Estimates, from a fitted model

Columns: ML-estimated formation enthalpy [eV per atom]; ML-estimated melting point [K]; ML-estimated bulk modulus [GPa]; ML-estimated thermal conductivity [W/(m K)]; ML-estimated mean atomic volume [Å^3]
Cu0.92Co2.07S3.84O0.16 -0.52 1273 120 5.2 15.0
Ge3W2 -0.01 1778 200 14.2 15.2
Na2FeCu3F11 -2.32 978 49 2.04 12.2
Cs2KLaCl6 -2.47 1076 16 0.72 37
Sr3Ir -0.20 1109 28 4.15 36
Li3Co2Ge2Br3O15 -1.04 879 48 1.83 12.8
hexagonal Ni2Rh (P6/mmm, no. 191) -0.01 1715 210 80 12.0
HoRu3Si2 -0.75 2123 200 15.4 15.4
NaRbSe (Pnma) -1.29 1059 21 1.15 31
rhombohedral IOTb (R-3m, no. 166) -3.00 1751 42 2.87 24
K3GaO3 -1.91 1182 46 1.91 18.1
Ca6Ce3MgH23 -0.63 1151 49 3.57 11.6
Mg2TbAsTe4O14 -1.92 1266 63 1.38 14.2
GaP2 -0.36 1201 71 7.5 18.9
Eu2O2Si2 -2.18 1735 80 3.11 18.4
Li2HfZn2O5 -2.54 1755 120 3.17 10.6
PdGeO4 -1.10 1295 200 18.7 10.1
Y5Al24 -0.32 1284 77 33.9 19.3
cubic Sn2F (Fd-3m, no. 227) -1.06 620 43 22.3 23
Pd2SeO3 -0.65 1105 61 6.3 14.1
YbGa6Fe3 -0.34 1180 110 9.2 15.3
BiS0.79Se0.21F -1.29 922 46 0.90 20
Cu2SiO4 -1.79 1477 100 5.4 10.6
LuCl2 -2.21 1057 26 7.3 25
Tl2Se3 -0.23 645 22 0.54 28
KAgS -0.79 1075 33 1.07 24
Hg2PBr -0.27 607 30 0.79 27
FeHC 0.10 981 110 10.9 7.8
Mn2Te4Se11 -0.20 706 26 1.03 26
Nb3I -0.19 1888 150 22.7 19.2
CsRb2VPdF12 -2.59 626 18 0.68 17.4
Gd3Tl -0.39 1558 48 4.45 29